Estimates for ideal, clean interfaces

K (110)/ThP (100) junction
functional: estimated r²SCAN+rVV10
work of separation (WoS): 0.51 J/m2

Pm-3m LuMg(100) on P-1 HfZrO4(001) [baddeleyite (001)]
functional: estimated r²SCAN+rVV10
remark: this method failed a lab check: work of separation
work of separation (WoS): 3.52 J/m2

Cu (111)/Ti2Se (010) junction
functional: estimated r²SCAN+rVV10
work of separation (WoS): 2.66 J/m2

P63/mmc Co(10-11) on Pm-3m TmTl(111)
functional: estimated r²SCAN+rVV10
work of separation (WoS): 2.96 J/m2

Pd3Te2 (021)/BAs (111)B junction
functional: estimated r²SCAN+rVV10
remark: this method failed a lab check: work of separation
work of separation (WoS): 1.95 J/m2

Mo5Si3 (101)/TaON (100) junction
functional: estimated r²SCAN+rVV10
remark: this method failed a lab check: work of separation
work of separation (WoS): 2.12 J/m2

HfSi (001)/TaTe4 (100) junction
functional: estimated r²SCAN+rVV10
work of separation (WoS): 1.04 J/m2

Mo2C (010)/BiGaO3 (100) junction
functional: estimated r²SCAN+rVV10
remark: this method failed a lab check: work of separation
work of separation (WoS): 2.63 J/m2

monoclinic Al2O3 (100)/NaCl (100) junction
functional: estimated r²SCAN+rVV10
work of separation (WoS): 0.29 J/m2

InSb (110)/LaTaO4 (001) junction
functional: estimated r²SCAN+rVV10
work of separation (WoS): 0.4 J/m2

Ag (001)/Ti2N (111) interface
functional: estimated r²SCAN+rVV10
remark: this method has passed no lab check, and failed one on pairs that react
interfacial cleavage energy: 2.27 J/m2

Fm-3m Li2O(111) on Fdd2 PdF4(100)
functional: estimated r²SCAN+rVV10
work of separation (WoS): 1.98 J/m2

P6/mmm CoSn(20-21) on P63/mmc Ti2GaC(0001)
functional: estimated r²SCAN+rVV10
work of separation (WoS): 3.97 J/m2

YSi (010)/HoTl (110) junction
functional: estimated r²SCAN+rVV10
work of separation (WoS): 1.74 J/m2

YbSi2 (10-11)/Pt3Te4 (0001) junction
functional: estimated r²SCAN+rVV10
work of separation (WoS): 0.79 J/m2

Pt (001)/ScB2 (10−11) interface
functional: estimated r²SCAN+rVV10
remark: this method has passed no lab check, and failed one on pairs that react
interfacial cleavage energy: 4.6 J/m2